Calculated results with some random noise added

formula  symmetry  case  theory  remark  result
monoclinic ZrO2  P21/c  Ge–Y complex (Ge_Zr–Y_Zr)  approximate DFT-HSE06  -  pair binding energy (isolated defects minus complex) for neutral pair from neutral constituents 1.12 eV
β-Ga2O3  C2/m  Si on Ga's site next to Sn on Ga's site  approximate DFT-HSE06  at or just beyond a band edge in HSE06  (2+/0) transition level above the valence band 4.47 eV
monoclinic HfO2  -  Ca–H complex (Ca_Hf–H_i)  approximate DFT-HSE06  -  (-/3-) transition level above the valence band 4.5 eV
alpha-Al2O3  -  Hf–Mg complex (Hf_Al–Mg_Al)  approximate DFT-HSE06  -  pair binding energy (isolated defects minus complex) for E_F at midgap 0.57 eV
h-BN  P63/mmc  Be–vacancy complex (Be_B–V_B)  approximate DFT-HSE06  Be_B–v_B can rearrange into a lower defect  (-/2-) double acceptor level above the valence band 2.8 eV
4H-SiC  -  Be–Ga complex (Be_Si–Ga_Si)  approximate DFT-HSE06  -  pair binding energy (isolated defects minus complex) for (Be_Si–Ga_Si)[0] formed from Be_Si[0] + Ga_Si[0] 0.31 eV
Si-I  -  As–F complex (As_Si–F_i)  approximate DFT-HSE06  -  pair binding energy (isolated defects minus complex) for (As_Si–F_i)[0] formed from As_Si[+] + F_i[-] 1.03 eV
c-In2O3  -  Ga–O complex (Ga_In–O_i)  approximate DFT-HSE06  -  (+/0) donor level above the valence band 1.1 eV
wurtzite AlN  P63mc  Li–Sc complex (Li_Al–Sc_Al)  approximate DFT-HSE06  -  pair binding energy (isolated defects minus complex) for (Li_Al–Sc_Al)[-] formed from Li_Al[-] + Sc_Al[0] -0.33 eV
α-quartz SiO2  P3221  Ge–Na complex (Ge_Si–Na_i)  approximate DFT-HSE06  -  pair binding energy (isolated defects minus complex) for neutral pair from neutral constituents 1.65 eV
hexagonal GaN  -  C–Mn complex (C_N–Mn_Ga)  approximate DFT-HSE06  -  (-/2-) double acceptor level above the valence band 3.4 eV